Estimated by a model fitted to DFT

Q: What does ML-r²SCAN+rVV10 give for Fm-3m TaN(100) on a Pm-3m Ca3PN(100) substrate (remark: this method failed a lab check: work of separation)?
A: The W_sep is 1.56 J/m².

Q: What does ML-r²SCAN+rVV10 give for Pm-3m YZn(100) on P63/mmc C(0001)?
A: The W_sep is 1.25 J/m².

Q: What does ML-r²SCAN+rVV10 give for P-3m1 AgScSe2(10-12) on a Pnma GeSe(100) substrate?
A: The W_sep is 0.45 J/m².

Q: What does ML-r²SCAN+rVV10 give for Pm-3m PrB6(111) on a Ccce AuSn4(001) substrate?
A: The W_sep is 0.96 J/m².